Rough figures, taken from calculations and perturbed at random.

This section concerns the As dopant occupying the Ge position surrounded by 5 Ti and 2 Si within amorphous Ti$_{0.50}$(Si,Ge)0.50 in contact with Si$_{0.5}$Ge$_{0.5}$ (site 6 of sample 6), whose E$_{seg}$ relative to the bulk in approximate HSE06 with spin–orbit coupling is about -1.61 eV.
Our approximate r2SCAN (VASP, relaxed) estimate of the E$_{seg}$ relative to the bulk for Se for Si in the film (site 1, with 6 Ti and 2 Si as neighbours) at a contact of amorphous Ti0.50Si0.50 on Si, sample 11 is -1.5 eV.
Based on approximate r2SCAN (VASP, relaxed, force limit: 0.01), the E$_{seg}$ relative to the bulk for the S_Si impurity at film site 2 in wide sample 8 of the Si/a-Ti$_{0.50}$Si$_{0.50}$ interface (local coordination 5 Ti + 1 Si) is estimated at about -3.26 eV.
For sample 14 of the contact of amorphous Ti$_{0.50}$Si$_{0.50}$ on silicon with Si replaced by Se at plane 2, site 1 (4 Si neighbours), the E$_{seg}$ relative to the bulk at the approximate r2SCAN (VASP, unrelaxed, k points: 4) level of theory is -1.4 eV.
Evaluating the E$_{seg}$ relative to the bulk for C for Si in plane 1 (site 2, with 1 Ti, 2 Ge and 2 Si as neighbours) at a contact of amorphous Ti0.50(Si,Ge)0.50 on Si0.5Ge0.5, sample 9 with approximate r2SCAN (Ansatz, on VASP's structure) gives 0.27 eV.
The approximate r2SCAN (VASP, relaxed) value of the E$_{seg}$ relative to the bulk for sample 1 of the Si$_{0.5}$Ge$_{0.5}$/amorphous Ti$_{0.62}$(Si,Ge)0.38 junction with Si replaced by P at site 3 of plane 1 (neighbour shell of 2 Ti, 1 Ge and 2 Si) is about -1.46 eV.
Applied to sample 3 of the contact of amorphous Co$_{0.50}$Si$_{0.50}$ on silicon with Si replaced by Ga at plane 3, site 4 (4 Si neighbours), approximate r2SCAN (VASP, relaxed) gives the E$_{seg}$ relative to the bulk as about -0.66 eV.
We report the approximate r2SCAN (VASP, relaxed) E$_{seg}$ relative to the bulk for a substitutional phosphorus impurity at the amorphous-Zr$_{0.50}$Si$_{0.50}$-on-Si contact (sample 2, atomic plane 2, Si site 2, first shell of 1 Zr and 4 Si) as -0.7 eV.
Here the E$_{seg}$ relative to the bulk for the B-doped a-Ti$_{0.62}$(Si,Ge)0.38/Si$_{0.5}$Ge$_{0.5}$ contact (sample 4, dopant on Ge site 4 in plane 1, next to 5 Ti, 1 Ge and 1 Si) is given by approximate r2SCAN (VASP, relaxed) as about -0.09 eV.
If you need the E$_{seg}$ relative to the bulk for substitutional Al on Si site 1 (1 Ge and 3 Si neighbors) in layer 4 of the a-Ti$_{0.50}$(Si,Ge)0.50/Si$_{0.5}$Ge$_{0.5}$ interface (sample 3), approximate r2SCAN (Ansatz, on VASP's structure) gives -0.1 eV.
